Surrogate-model predictions

compound	space group	case	functional	remark	result
monoclinic ZrO2	-	N on the O sublattice immediately neighbouring Ba on the Zr sublattice	estimated HSE06	-	Fermi-level-dependent binding energy at mid-gap -0.19 eV
silicon	-	nearest-neighbor pair of a Si_i interstitial and a titanium atom occupying a silicon site	ML-estimated HSE06	-	pair binding energy at total charge -1 0.77 eV
alpha-Al2O3	-	single Ca atom replacing Al with a single F interstitial as its nearest neighbour	ML-estimated HSE06	-	binding energy for Ca_Al(-1) + F_i(-1) → Ca_Al–F_i(-2) 0.23 eV
monoclinic HfO2	-	Ni_Hf-Li_i complex	surrogate HSE06	-	pair binding energy for a Fermi level at the conduction band's bottom 1.2 eV
La2O3	-	P substituting La and migrating via a La vacancy, q = -1, hexagonal	surrogate r2SCAN	-	migration energy 2.39 eV
bixbyite Y2O3	-	single Cl interstitial with an extra Fe atom between lattice sites as its nearest neighbour	ML-HSE06	-	binding energy for Cl_i(+1) + Fe_i(+2) → Cl_i–Fe_i(+3) -0.07 eV
bulk 2H-MoS2	-	complex of a beryllium atom at an interstitial site and interstitial sodium	surrogate HSE06	-	binding energy (attraction positive) for Be_i(+1) + Na_i(+1) → Be_i–Na_i(+2) -0.38 eV
HfZrO4	Pc	Na on Zr's site next to W on Hf's site, an ordered alloy	ML-predicted HSE06	-	binding energy associated with Na_Zr(-3) + W_Hf(+2) → Na_Zr–W_Hf(-1) 1.4 eV
4H-SiC	-	Mg occupying one Si site in the first coordination shell of interstitial N	ML-predicted HSE06	shallow levels aren't counted	transition level above valence band (+1/0) 0.57 eV
bixbyite In2O3	-	Ge_In-Re_In pair	ML-HSE06	-	energy released by the reaction Ge_In(+1) + Re_In(+3) → Ge_In–Re_In(+4) -0.71 eV
CaF2	-	0 state of Si substituting F and migrating via a F vacancy, fluorite-type	estimated r2SCAN	-	migration barrier 1.82 eV
diamond	-	O on C's site next to interstitial C	ML-predicted HSE06	shallow levels aren't counted	(+2/+1) level measured from the valence band maximum 0.31 eV
crystalline InGaZnO4, with Ga and Zn ordered in rows	-	iron atom occupying a gallium site beside a silver atom occupying a gallium site	ML-HSE06	shallow levels aren't counted	+1/0 level, VBM-referenced 0.51 eV
orthorhombic YF3	-	S_F–V_F pair with charge 0	estimated r2SCAN	-	migration barrier 1.19 eV
2H-WSe2	-	Ge on W's site next to Hf on W's site	estimated HSE06	-	binding energy when E_F lies at mid-gap -0.17 eV
SiGe, ordered as zinc blende (the real alloy is random)	-	complex of substitutional Re on the Ge sublattice and interstitial H	estimated HSE06	-	binding energy of the pair in charge state +2 0.98 eV
wurtzite GaN	-	Hf_Ga-V_N pair	ML-estimated HSE06	-	energy lowering upon pairing, Hf_Ga(+1) + v_N(-1) → Hf_Ga–v_N(0) 1.16 eV
Al	-	O atom at an interstitial site, fcc	estimated r2SCAN	-	migration barrier 0.93 eV
wurtzite BeO	P63mc	one K atom in place of a host Be atom and one As atom in place of a host O atom side by side	ML-predicted HSE06	-	charge-conserving binding energy for As_O(+3) + K_Be(+1) → As_O–K_Be(+4) 3.3 eV
α-quartz SiO2	-	H_i-Li_i pair	ML-HSE06	-	neutral complex dissociation energy 4.66 eV
β-Ga2O3	-	interstitial C in the first coordination shell of Al on the Ga sublattice	ML-predicted HSE06	-	binding energy of the pair in charge state +2 0.07 eV
rock-salt MgO	-	single La atom replacing Mg with one La atom in place of a host Mg atom as its nearest neighbour	ML-estimated HSE06	-	binding energy (positive if they attract) (between neutral defects) 0.12 eV
CdTe	-	interstitially diffusing La carrying total charge +3, zinc-blende	ML-estimated r2SCAN	-	rate-limiting migration barrier 1.08 eV
wurtzite AlN	-	W_Al-V_Al pair	ML-estimated HSE06	shallow levels aren't counted	0/-1 charge-state transition energy above the VBM 2.97 eV